# ML estimates (not simulated directly)

I4/mmm In(110) on P21 Te2O5(001) | ML-r2SCAN+rVV10 (remark: this method failed a lab check) | separation work 1.0 J/m^2
Mo3Te4(01-12)/Mg(10-10) junction, fit 4 | ML-r2SCAN+rVV10 (remark: this method failed a lab check) | separation work 1.1 J/m^2
IrO2(101)/WC(10-10) junction | ML-r2SCAN+rVV10 (remark: this method failed a lab check) | separation work 3.5 J/m^2
GaSb(110)/TlF(001) junction | ML-r2SCAN+rVV10 (remark: this method failed a lab check) | separation work 0.4 J/m^2
Fm-3m SrF2(111) on R-3m KLaO2(0001) | ML-r2SCAN+rVV10 (remark: this method failed a lab check) | separation work 0.2 J/m^2
Fm-3m HfC(100) on I4/mmm K2HgO2(001), fit 2 | ML-r2SCAN+rVV10 (remark: this method failed a lab check) | separation work 0.3 J/m^2
P2/c YTaO4(001) on P63/mmc LiNbO2(0001) | ML-r2SCAN+rVV10 (remark: this method failed a lab check) | separation work 0.7 J/m^2
Ca4As2O(101)/RbErO2(10-14) junction, fit 2 | ML-r2SCAN+rVV10 (remark: this method failed a lab check) | separation work 0.9 J/m^2
ScAlN2(110) [wurtzite (10-10)]/SiO2(100) [I-42d] junction | ML-r2SCAN+rVV10 (remark: this method failed a lab check) | separation work 2.7 J/m^2
Mo(110)/Ca3PN(100) junction, fit 4 | ML-r2SCAN+rVV10 (remark: this method failed a lab check) | separation work 2.0 J/m^2
BiPO4(0001)/Te(10-10) junction | ML-r2SCAN+rVV10 (remark: this method failed a lab check) | separation work 0.3 J/m^2
Cu2CdGeS4(110)/NaInS2(10-14) junction | ML-r2SCAN+rVV10 (remark: this method failed a lab check) | separation work 0.4 J/m^2